Crystal & Space group & Method & Mean electron effective mass [m_e] \\
\hline
C26H20B2Cl2N4O4 & P-1 & ML-r²SCAN+rVV10 & 5.7 \\
CaMgGeO4 & Pnma & ML-HSE06 with spin-orbit coupling where it matters, over all directions & 0.42 \\
PbS2O3 & Pbca & ML-r²SCAN+rVV10 & 1.28 \\
Cs2InBr5 & I4mm & ML-r²SCAN+rVV10 & 0.56 \\
cubic Cs2KAsBr6 & Fm-3m & ML-r²SCAN+rVV10 & 0.59 \\
orthorhombic Y3AlPo6 & Cmc21 & ML-r2SCAN meta-GGA & 0.56 \\
trigonal Cs9In6I15Br18Cl2 & P-3m1 & ML-r²SCAN+rVV10 & 0.73 \\
rhombohedral Rb3YBr6 & R3 & ML-r²SCAN+rVV10 & 3.8 \\
tetragonal In5Ti3F14 & P4/mnc & ML-r²SCAN+U & 7.4 \\
monoclinic CdPuF6 & P2 & ML-r2SCAN meta-GGA & 27.0 \\
Sr3SnSeS3 & Pmn21 & ML-r2SCAN meta-GGA & 0.268 \\
orthorhombic CdSe & Pnma & ML-r²SCAN+rVV10 & 0.140 \\